GdB2 on GaAs(110) was studied in ML-r2SCAN meta-GGA, where its γ_int equals 0.07 J/m2.
Within ML-r2SCAN meta-GGA, the NbAu₂/CdS (101̄0) contact is found to have a γ_int of 0.90 J/m2.
Within ML-r2SCAN meta-GGA, the Cd/CdS (0001̄) contact is found to have a γ_int of 0.30 J/m2.
the Nb₄N₅/Si (100) contact, with Sb segregated at the interface was studied in ML-r2SCAN meta-GGA, where its γ_int equals 1.52 J/m2.
Within ML-r2SCAN meta-GGA, the ErAs/AlN (0001̄) contact is found to have a γ_int of 2.10 J/m2.
Within ML-r2SCAN meta-GGA, the TaNi₂/CdZnTe₂ (110) contact is found to have a γ_int of 1.20 J/m2.
TiNi on AlAs(001) was studied in ML-r2SCAN meta-GGA, where its γ_int equals 0.50 J/m2.
the VIr/c-BN (001) contact was studied in ML-r2SCAN meta-GGA, where its γ_int equals 3.72 J/m2.